These calculated values have been blurred a little, so none is exact

approximate HSE06 gives the 1NN complex of a single Sr atom replacing Hf with Ta at a site normally held by Hf in monoclinic HfO2 (remark: the host may rearrange around Sr_Hf–Ta_Hf(+1); the host may rearrange around Sr_Hf(0)) a binding energy (positive if they attract) (Sr_Hf(0) + Ta_Hf(+1) → Sr_Hf–Ta_Hf(+1)) of -0.18 eV.